Estimated by a model fitted to DFT

Task: estimate the ML-r2SCAN+rVV10 result for cubic YPt3 (111) grown on cubic Rb2Se (111) (remark: this method failed a lab check: work of separation).
Answer: work of separation per unit area 0.98 J m-2

Q: What does ML-r2SCAN+rVV10 give for P-AuBr (001) grown on cubic InP (100)?
A: The work of separation per unit area is 0.41 J m-2.

Task: estimate the ML-r2SCAN+rVV10 result for rhombohedral Ga2O3 (0001) grown on hexagonal MoS2 (0001).
Answer: work of separation per unit area 0.46 J m-2

Q: What does ML-r2SCAN+rVV10 give for orthorhombic Hf3AlN (010) grown on orthorhombic Ca2SnO4 (010) (remark: this method failed a lab check: work of separation)?
A: The work of separation per unit area is 4.42 J m-2.

Task: estimate the ML-r2SCAN+rVV10 result for trigonal Ni2In3 (01-11) grown on monoclinic CuAl (11-2).
Answer: work of separation per unit area 2.25 J m-2

Task: estimate the ML-r2SCAN+rVV10 result for Cmcm YGe(010) on P42/mnm IrO2(100).
Answer: work of separation per unit area 4.2 J m-2

Q: What does ML-r2SCAN+rVV10 give for tetragonal Ta2Si (211) grown on hexagonal MoSe2 (0001) (remark: this method failed a lab check: work of separation)?
A: The work of separation per unit area is 0.91 J m-2.

Q: What does ML-r2SCAN+rVV10 give for the Zr-terminated Zr2SnC (0001)/Ir (001) interface (remark: this method has passed no lab check, and failed one on pairs that react)?
A: The interface separation energy is 6.03 J m-2.

Task: estimate the ML-r2SCAN+rVV10 result for P6/mmm SrPd5(11-21) on I4/mmm HfH2(101).
Answer: work of separation per unit area 2.93 J m-2

Q: What does ML-r2SCAN+rVV10 give for cubic LiCl (100) grown on rhombohedral CdCN2 (01-12)?
A: The work of separation per unit area is 0.55 J m-2.

Q: What does ML-r2SCAN+rVV10 give for β-W (100) grown on A15 Cr3Si (100)?
A: The work of separation per unit area is 5.35 J m-2.

Q: What does ML-r2SCAN+rVV10 give for R-3c LaAlO3(0001) on R-3 ZnPdF6(01-12)?
A: The work of separation per unit area is 1.39 J m-2.

Task: estimate the ML-r2SCAN+rVV10 result for cubic ScPd3 (110) grown on tetragonal BaZrN2 (001) (remark: this method failed a lab check: work of separation).
Answer: work of separation per unit area 1.58 J m-2

Q: What does ML-r2SCAN+rVV10 give for hexagonal Cd (10-10) grown on orthorhombic Mo2C (010)?
A: The work of separation per unit area is 2.42 J m-2.

Q: What does ML-r2SCAN+rVV10 give for Pm-3m CsAu(100) on F-43m ZnTe(110)?
A: The work of separation per unit area is 0.64 J m-2.

Task: estimate the ML-r2SCAN+rVV10 result for α-Al (100) grown on L12 ThRh3 (111).
Answer: work of separation per unit area 3.77 J m-2

Q: What does ML-r2SCAN+rVV10 give for Fm-3m YSb(100) on Cmcm Pd3Te2(010)?
A: The work of separation per unit area is 1.43 J m-2.

Task: estimate the ML-r2SCAN+rVV10 result for orthorhombic Fe3C (010) grown on fluorite-type PtIn2 (111).
Answer: work of separation per unit area 2.62 J m-2

Task: estimate the ML-r2SCAN+rVV10 result for cubic Ir (100) grown on cubic AlP (100) (remark: this method failed a lab check: work of separation).
Answer: work of separation per unit area 4.54 J m-2

Q: What does ML-r2SCAN+rVV10 give for cubic VH2 (111) grown on trigonal GeO2 (10-10) (remark: this method failed a lab check: work of separation)?
A: The work of separation per unit area is 2.62 J m-2.

Task: estimate the ML-r2SCAN+rVV10 result for cubic ScAl3 (110) grown on cubic CsCl (110) (remark: this method failed a lab check: work of separation).
Answer: work of separation per unit area 0.89 J m-2

Q: What does ML-r2SCAN+rVV10 give for R32 Ga7Te10(01-12) on Fm-3m AgBr(110)?
A: The work of separation per unit area is 0.61 J m-2.

Q: What does ML-r2SCAN+rVV10 give for rhombohedral CsICl2 (01-12) grown on monoclinic TiS3 (001)?
A: The work of separation per unit area is 0.17 J m-2.

Q: What does ML-r2SCAN+rVV10 give for α-Ga (111) grown on cubic GaAs (100) (remark: this method failed a lab check: work of separation)?
A: The work of separation per unit area is 1.3 J m-2.

Task: estimate the ML-r2SCAN+rVV10 result for bcc Nb (111) grown on rhombohedral TlBiS2 (0001) (remark: this method failed a lab check: work of separation).
Answer: work of separation per unit area 2.17 J m-2

Q: What does ML-r2SCAN+rVV10 give for tetragonal FePt (001) grown on loellingite FeAs2 (101) (remark: this method failed a lab check: work of separation)?
A: The work of separation per unit area is 3.29 J m-2.

Q: What does ML-r2SCAN+rVV10 give for I-4 Ti3Ge(101) on Cmcm ZrSi(001)?
A: The work of separation per unit area is 3.65 J m-2.

Task: estimate the ML-r2SCAN+rVV10 result for orthorhombic CoGe2 (201) grown on cubic GaN (110) (remark: this method failed a lab check: work of separation).
Answer: work of separation per unit area 1.68 J m-2

Task: estimate the ML-r2SCAN+rVV10 result for hexagonal La (0001) grown on cubic PbTiO3 (100) (remark: this method failed a lab check: work of separation).
Answer: work of separation per unit area 2.83 J m-2

Task: estimate the ML-r2SCAN+rVV10 result for I-42d ZnSnP2(110) on I-42d MgSiAs2(110).
Answer: work of separation per unit area 1.02 J m-2

Task: estimate the ML-r2SCAN+rVV10 result for fcc Co (110) grown on trigonal Ni2In3 (10-10).
Answer: work of separation per unit area 2.97 J m-2

Q: What does ML-r2SCAN+rVV10 give for orthorhombic BaNb2O6 (010) grown on cubic GaSb (110)?
A: The work of separation per unit area is 0.67 J m-2.